formula; space group; system; functional; remark; result
a-Sr–Y–Ta–O (22.3 at.% Sr, 13.9 at.% Y, 5.9 at.% Ta and 57.9 at.% O); -; -; ML-r²SCAN+rVV10; a learned potential made the glass; formation energy E_f -3.37 eV atom⁻¹
Rb8NaCa3YH18; R3, no. 146; -; ML-r²SCAN; -; me* 0.86 mₑ
ScTa3O9; P21/m; -; ML-r²SCAN; -; isotopically pure average lattice thermal conductivity at room temperature (r2SCAN, BTE) 5.7 W/m-K
α-elemental chromium; -; (3 1 0) slab; ML-r²SCAN; -; WF 3.83 eV
MgZn5Se3O3; C2/m; -; ML-r²SCAN; -; me* 0.187 mₑ
zirconium tungstate (ZrW2O8); P2_13, no. 198; H interstitial (H_i); ML-HSE; further charges may be stable; (1+/0) level relative to the valence band maximum 4.02 eV
interface between Ga(010) and K-terminated KMgF3(001); -; -; ML-r²SCAN+rVV10 with HSE06 band edges; -; n-type Schottky barrier height 5.61 eV
Mg2AgAs4In; R-3m; -; ML-r²SCAN; -; modulus of rigidity (G) 20.2 GPa
Y2Co3Si5; Ibam; -; ML-r²SCAN; -; predicted energy gap 0.00 eV
Ce3AsTe2; C2/m; (111) surface; ML-r²SCAN; -; WF 2.90 eV
Hf9Ta7N24; R-3; -; ML-r²SCAN; -; bare plasma frequency ωpl 1.37 eV
V6Ge2P; P-62m, no. 189; -; ML-r²SCAN, quasi-harmonic to first order; -; average linear CTE at room temperature (r2SCAN) 9.3 10⁻⁶/K